ML estimates for possibly hypothetical materials (not calculations):

| Formula | Symmetry | Case | Functional | Remark | Result |
|---|---|---|---|---|---|
| PdW23N48(510) surface | No. 21 | - | ML-r2SCAN+rVV10 | - | ionisation energy 5.39 eV |
| Ta8Nb4Se9S6 | C2/m | (31-2) surface | ML-r2SCAN+rVV10 | - | electron work function 4.36 eV |
| SrCaIn2Br6 | No. 2 | - | ML-r2SCAN+rVV10 | - | effective mass of a hole (m*h) 2.32 m₀ |
| I4/mmm Na4OI2 (001)/Pm-3m lanthanum aluminate (110) stack | - | - | ML-r2SCAN+rVV10 with HSE06 band edges | - | valence band lineup (film measured from the substrate) 1.93 eV |
| monolayer InSe on ZrSiS | - | - | ML-r2SCAN+rVV10 | - | ideal work of separation (unrelaxed) 0.30 J/m2 |
| Sc3CoHO10(100) surface | No. 14 | - | ML-r2SCAN+rVV10 | - | ionisation energy 6.52 eV |
| amorphous SiBOxNy (Si:B = 78:22, O:N = 10:90) | - | - | ML-r2SCAN | a learned potential made the glass | static relative permittivity εr 7.7 |
| PrCo2SnSb | No. 129 | - | ML-r2SCAN | - | enthalpy of formation -0.41 eV/atom |
| TiCO4 | No. 31 | - | ML-r2SCAN | without LO-TO splitting | top zone-centre optical mode 1553 cm^-1 |
| LaIn7Al24P32 | No. 215 | - | ML-r2SCAN | - | average electron effective mass 0.54 m₀ |
| F-43m zinc selenide (110)/I-42d magnesium silicon arsenide (001) stack | - | - | ML-r2SCAN+rVV10 with HSE06 band edges | - | valence band lineup (film measured from the substrate) -0.69 eV |
| I4/mcm pentamolybdenum trisilicide (101) grown on Pm-3m Cu3Au (111) | - | - | ML-r2SCAN+rVV10 | this method failed a lab check | interface separation energy 3.41 J/m2 |
| La6Mn2Zn5Ga9Pt4 | No. 47 | - | ML-r2SCAN | - | ħω_p 2.60 eV |
| P6/mmm CoSn(10-10) on P21/c As2Se3(010) | - | - | ML-r2SCAN+rVV10 with HSE06 band edges | this method failed a lab check | n-SBH 1.14 eV |
| Cs3SbSe4 | No. 55 | - | ML-r2SCAN+rVV10 | - | average electron effective mass 0.94 m₀ |
| Mg31NiSe32 | No. 221 | - | ML-HSE06 | - | electronic contribution to the dielectric constant 5.92 |
| sulvanite-type copper vanadium selenide | - | Au replacing Se | ML-HSE06 | further charges may be stable | transition level ε(1-/0) measured from the VBM 0.83 eV |
| TaNbV2O6 | No. 146 | - | ML-r2SCAN+U | - | enthalpy of formation -2.61 eV/atom |
| Fm-3m xenon (111) grown on I-42d CuPN2 (100), fit 2 | - | - | ML-r2SCAN+rVV10 | this method failed a lab check | interface separation energy 0.20 J/m2 |
| thallium (10-10)/1L-Bi2Te3 junction | - | - | ML-r2SCAN+rVV10 with HSE06 band edges | this method failed a lab check | n-SBH -0.81 eV |
| potassium tantalate/SrZr0.5Sn0.5O3 heterojunction on SrHf0.25Ti0.75O3(001) | - | - | an ML model of a dielectric-dependent hybrid + SOC | this method failed a lab check | conduction band lineup (second layer measured from the first layer) 2.71 eV |
| yttrium monotelluride (YTe) | No. 225 | - | ML-r2SCAN | - | incompressibility 66 GPa |
| film of ZrNi on 6H-SiC (0001) | - | - | ML-r2SCAN with HSE06 band edges | this method failed a lab check | n-SBH 0.88 eV |
| Li2FeMoO4 | No. 119 | - | ML-r2SCAN+U | - | shear elastic modulus 86 GPa |
| Sc3RuPt4 | No. 139 | - | ML-r2SCAN | - | estimated bandgap 0.00 eV |
| AgZnInSe3 | No. 8 | vacant Se site, in the growth that favours it most | ML-r2SCAN+rVV10 with HSE06 band edges | further charges may be stable | formation energy ΔEf with the Fermi level at the center of the bandgap 1.60 eV |
| BaSrMgSb2 | Cmc21 | at 300 K | ML-r2SCAN+rVV10 | - | lattice thermal conductivity κl in the absence of isotopic disorder 1.94 W m-1 K-1 |
| yttrium borate (YBO3) | No. 63 | temperature: 300 | ML-r2SCAN | - | mean κ_lat at room temperature with no phonon–isotope scattering (r2SCAN phonon BTE) 8.2 W m-1 K-1 |
| EuY2NbZn13 | R-3m | - | ML-r2SCAN | - | incompressibility 87 GPa |
| LiSrLaAs2 | No. 12 | - | ML-r2SCAN+rVV10 | - | effective mass of a hole (m*h) 0.63 m₀ |
| AlBF6 | No. 225 | - | ML-r2SCAN | - | average electron effective mass 0.65 m₀ |
| Ca3Y3Zn13Ni4Ru3 | No. 150 | - | ML-r2SCAN | - | incompressibility 88 GPa |